Properties predicted by machine learning for known or invented materials (not simulated directly).

amorphous Sb₀.₂₄Se₀.₆₄S₀.₁₂ by ML-r²SCAN+D3 (remark: a learned potential made the glass) => predicted electronic gap not counting tail states 1.09 eV
monoclinic Ba₂MoO₃F₄(100) [Cc] by ML-r2SCAN meta-GGA => specific surface energy 0.49 J/m2
Ca6YIn3Ga4N12 [P-1] by ML-r2SCAN meta-GGA => elastic shear modulus 66 GPa
rhombohedral Fr₅MgNiSb₃ [R-3m] by ML-G0W0 with spin-orbit coupling => predicted E_g 1.18 eV
monoclinic TeTi₂Ni₃PdAs₄ [Pm] by ML-r2SCAN meta-GGA => bare plasma frequency ω_pl 2.30 eV
trigonal PbYF₅(0001) [P3m1] by ML-r2SCAN meta-GGA => specific surface energy 0.38 J/m2
tetragonal Ca₂CoZnN(110) [P4/mmm] by ML-r2SCAN meta-GGA => electron work function 2.77 eV
trigonal SrZn₂P₂(0001) on a cubic Cs₂SnCl₆(111) substrate by ML-r²SCAN+rVV10 with HSE06 band edges => valence band offset of SrZn₂P₂ with respect to Cs₂SnCl₆ 3.51 eV